orthorhombic Nb4ZnGa9 in #65 by ML-DFT-r2SCAN → shear elastic modulus 83 GPa
ZnTe/Hg0.25Zn0.25Cd0.0625Mg0.4375Se interface, (001) orientation, at the in-plane lattice constant of InP by ML-HSE06 with spin–orbit coupling (remark: this method failed a lab check) → conduction band offset ΔEc (positive if lower in ZnTe) -1.3 eV
triclinic La3ScCu3AuO11 in #1 by ML-DFT-r2SCAN → predicted band gap 0.0 eV
Ag2InAlO4 in P-3m1, interstitial H by ML-r2SCAN with HSE06 band edges (remark: further charges may be stable) → donor level (+1/0) above Ev 2.0 eV
P63mc GaN(10-10) on F-43m GaAs(110) by ML-r2SCAN+rVV10 (remark: this method failed a lab check) → work of separation 1.2 J/m²
tetragonal Li21Ga2AsBr2N10 in #82 by ML-DFT-HSE06 → predicted band gap 3.2 eV
monoclinic F8H12ClN3O3S in #4 by ML-r2SCAN+rVV10 → effective mass of electrons 1.7 m_e
orthorhombic ordered V3Ga0.25In0.75 in #47 by ML-DFT-r2SCAN → predicted band gap 0.0 eV
monoclinic Sr2AlVO6 in #12 by ML-DFT-r2SCAN → static dielectric constant 42
CuZn(110) on YB6(111) (calcium hexaboride structure) by ML-r2SCAN+rVV10 (remark: this method failed a lab check) → work of separation 1.7 J/m²
tetragonal CaPt2Ge5 in #127 by ML-DFT-r2SCAN → plasma energy ħω_p 4.2 eV
OsLa on top of a-HfO2 by ML-DFT-r2SCAN (remark: a learned potential made the glass; this method failed a lab check) → effective work function 3.3 eV